These calculated values have been blurred a little, so none is exact.

The approximate r2SCAN prediction for the binding energy Eb (> 0 is attractive) for (Mg_Hf-Li_i)^{1+} formed from Mg_Hf^{0} + Li_i^{1+} of substitutional Mg on the Hf site complexed with Li at an interstitial site (Mg_Hf–Li_i) in monoclinic HfO2 (P21/c) (remark: the host may rearrange around Mg_Hf–Li_i(+1)) is 0.7 eV.
Approximate PBE0 predicts the binding energy Eb (> 0 is attractive) for (Ga_Al-Zn_Al)^{0} formed from Ga_Al^{0} + Zn_Al^{0} for substitutional Ga on the Al site complexed with substitutional Zn on the Al site (Ga_Al–Zn_Al) in wurtzite AlN to be -0.1 eV.
Our approximate HSE06 estimate of the binding energy Eb (> 0 is attractive) for (P_C-H_i)^{2+} formed from P_C^{1+} + H_i^{1+} for substitutional P on the C site complexed with H at an interstitial site (P_C–H_i) in 4H-SiC (P63mc) is about -0.2 eV.
Question: For substitutional C on the N site complexed with substitutional Mg on the B site (C_N–Mg_B) in h-BN, what is the binding energy Eb (> 0 is attractive) for (C_N-Mg_B)^{1+} formed from C_N^{0} + Mg_B^{1+} in approximate r2SCAN? Answer: 0.7 eV.
Within the approximate HSE06 approximation, the binding energy Eb (> 0 is attractive) for (C_O-In_Hf)^{3-} formed from C_O^{2-} + In_Hf^{1-} for substitutional C on the O site complexed with substitutional In on the Hf site (C_O–In_Hf) in monoclinic HfO2 (P21/c) takes the value -0.21 eV.
Within approximate HSE06, the binding energy Eb (> 0 is attractive) for Fermi energy at mid-gap for substitutional F on the O site complexed with substitutional Mg on the Hf site (F_O–Mg_Hf) in monoclinic HfO2 (P21/c) comes to 1.00 eV.
With exchange and correlation described by approximate HSE06, the binding energy Eb (> 0 is attractive) for (Be_Al-V_N)^{0} formed from Be_Al^{1-} + V_N^{1+} for Be on Al's site next to a vacancy of N in wurtzite AlN (P63mc) is about 1.43 eV.
With approximate r2SCAN, the binding energy Eb (> 0 is attractive) for (C_B-Mg_B)^{0} formed from C_B^{1+} + Mg_B^{1-} for substitutional C on the B site complexed with substitutional Mg on the B site (C_B–Mg_B) in cubic BN (F-43m) is 0.6 eV.
The binding energy Eb (> 0 is attractive) for (Al_Ti-N_O)^{2-} formed from Al_Ti^{1-} + N_O^{1-} for substitutional Al on the Ti site complexed with substitutional N on the O site (Al_Ti–N_O) in anatase TiO2 (I41/amd), according to approximate r2SCAN, is about -0.23 eV.
For a substitutional C dopant complexed with H at an interstitial site (C_Si–H_i) in Si-I, the binding energy Eb (> 0 is attractive) for (C_Si-H_i)^{0} formed from C_Si^{0} + H_i^{0} expected from approximate HSE06 is 1.30 eV.
In the approximate PBE0 description of Ti on Hf's site next to interstitial O in HfO2 (Pca21), the binding energy Eb (> 0 is attractive) for (Ti_Hf-O_i)^{2-} formed from Ti_Hf^{0} + O_i^{2-} is about 0.1 eV.
